Machine-learning estimates, not calculations

{"formula": "cubic Co₂MnSi (211)/cubic Pt (100) interface", "xc": "estimated r2SCAN+rVV10", "interfacial work of separation [J/m^2]": 4.62}
{"formula": "cubic VFeSb (100)/cubic CsAu (110) interface", "xc": "estimated r2SCAN+rVV10", "interfacial work of separation [J/m^2]": 1.17}
{"formula": "P6/mmm YB2(10-11) on I4/mcm Pt3Ge(101)", "xc": "estimated r2SCAN+rVV10", "interfacial work of separation [J/m^2]": 3.38}
{"formula": "hexagonal Ta₃AlC₂ (0001)/orthorhombic NdGaO₃ (110) interface", "xc": "estimated r2SCAN+rVV10", "remark": "this method failed a lab check: work of separation", "interfacial work of separation [J/m^2]": 2.59}
{"formula": "I41md TaAs(103) on R-3 Pd20Te7(11-20)", "xc": "estimated r2SCAN+rVV10", "interfacial work of separation [J/m^2]": 1.92}
{"formula": "hexagonal YSi₂ (11-20)/hexagonal MgB₂ (10-10) interface", "xc": "estimated r2SCAN+rVV10", "interfacial work of separation [J/m^2]": 2.74}
{"formula": "monoclinic LaNbO₄ (110)/trigonal Se (10-10) interface", "xc": "estimated r2SCAN+rVV10", "interfacial work of separation [J/m^2]": 0.47}
{"formula": "rhombohedral B₆As (0001)/trigonal MgO₂H₂ (0001) interface", "xc": "estimated r2SCAN+rVV10", "interfacial work of separation [J/m^2]": 0.37}
{"formula": "cubic Cu (100)/orthorhombic NiSb₂ (101) interface", "xc": "estimated r2SCAN+rVV10", "interfacial work of separation [J/m^2]": 1.99}
{"formula": "rhombohedral Ni₃S₂ (10-11)/hexagonal Ti (0001) interface", "xc": "estimated r2SCAN+rVV10", "interfacial work of separation [J/m^2]": 3.76}
{"formula": "B-terminated Ta₂B (001)–Pb (001) interface", "xc": "estimated r2SCAN+rVV10", "remark": "this method has passed no lab check, and failed one on pairs that react", "interfacial work of separation [J/m^2]": 1.8}
{"formula": "P6/mmm MgB2(10-10) on P42/nmc HfO2(101)", "xc": "estimated r2SCAN+rVV10", "remark": "this method failed a lab check: work of separation", "interfacial work of separation [J/m^2]": 2.43}
{"formula": "trigonal HfSe₂ (0001)/orthorhombic InBr (010) interface", "xc": "estimated r2SCAN+rVV10", "interfacial work of separation [J/m^2]": 0.32}
{"formula": "Fm-3m PmPo(100) on Pnma Pt2Ge3(100)", "xc": "estimated r2SCAN+rVV10", "interfacial work of separation [J/m^2]": 1.81}
{"formula": "trigonal ZrTe₂ (0001)/tetragonal AgInS₂ (110) interface", "xc": "estimated r2SCAN+rVV10", "remark": "this method failed a lab check: work of separation", "interfacial work of separation [J/m^2]": 0.24}
{"formula": "P63/mmc NiAs(10-11) on Pmc21 AlInN2(100) [wurtzite (11-20)]", "xc": "estimated r2SCAN+rVV10", "remark": "this method failed a lab check: work of separation", "interfacial work of separation [J/m^2]": 2.05}
{"formula": "cubic ZnAl₂S₄ (111)/rhombohedral Bi₂Te₂S (0001) interface", "xc": "estimated r2SCAN+rVV10", "interfacial work of separation [J/m^2]": 0.52}
{"formula": "Pt3Sn(111) on Sc2Si2O7(110) (thortveitite structure)", "xc": "estimated r2SCAN+rVV10", "remark": "this method failed a lab check: a work of adhesion's change between two substrates", "interfacial work of separation [J/m^2]": 0.71}
{"formula": "P63/mmc Ru(10-10) on I4/m Ba2CaWO6(110)", "xc": "estimated r2SCAN+rVV10", "remark": "this method failed a lab check: work of separation", "interfacial work of separation [J/m^2]": 2.06}
{"formula": "Cmcm TiSi2(010) on Pm-3m Pd3Sn(100)", "xc": "estimated r2SCAN+rVV10", "interfacial work of separation [J/m^2]": 4.15}
{"formula": "tetragonal TaRu (111)/orthorhombic ZrGeTe₄ (010) interface", "xc": "estimated r2SCAN+rVV10", "remark": "this method failed a lab check: work of separation", "interfacial work of separation [J/m^2]": 1.94}
{"formula": "cubic V₃Sb (100)/cubic Ag (111) interface", "xc": "estimated r2SCAN+rVV10", "interfacial work of separation [J/m^2]": 2.22}
{"formula": "cubic ScAs (100)/cubic ScB₁₂ (110) interface", "xc": "estimated r2SCAN+rVV10", "interfacial work of separation [J/m^2]": 2.08}
{"formula": "P4/mmm PdHg(111) on P6/mmm MgB2(10-11)", "xc": "estimated r2SCAN+rVV10", "interfacial work of separation [J/m^2]": 2.31}
{"formula": "orthorhombic Ti₃B₄ (001)/rhombohedral Al₂O₃ (01-12) interface", "xc": "estimated r2SCAN+rVV10", "remark": "this method failed a lab check: work of separation", "interfacial work of separation [J/m^2]": 1.72}
{"formula": "VC (110)–Cd (0001) interface", "xc": "estimated r2SCAN+rVV10", "remark": "this method has passed no lab check, and failed one on pairs that react", "interfacial work of separation [J/m^2]": 2.07}
{"formula": "monoclinic ScAl₃N₄ (010) [wurtzite (11-20)]/orthorhombic NaMgF₃ (010) interface", "xc": "estimated r2SCAN+rVV10", "interfacial work of separation [J/m^2]": 1.95}
{"formula": "P4/mmm MnIr(112) on R-3m Ti5Al2C3(0001)", "xc": "estimated r2SCAN+rVV10", "interfacial work of separation [J/m^2]": 4.56}
{"formula": "cubic Mg₃P₂ (100)/orthorhombic SiSe₂ (010) interface", "xc": "estimated r2SCAN+rVV10", "interfacial work of separation [J/m^2]": 0.4}
{"formula": "Pm-3m AuZn(100) on I-42d AgAlS2(110)", "xc": "estimated r2SCAN+rVV10", "remark": "this method failed a lab check: work of separation", "interfacial work of separation [J/m^2]": 1.15}
{"formula": "P4/nmm Ta2Se(001) on Fm-3m ZrB12(100)", "xc": "estimated r2SCAN+rVV10", "interfacial work of separation [J/m^2]": 0.66}
{"formula": "cubic YNiSb (110)/tetragonal ZnSnSb₂ (110) interface", "xc": "estimated r2SCAN+rVV10", "interfacial work of separation [J/m^2]": 1.85}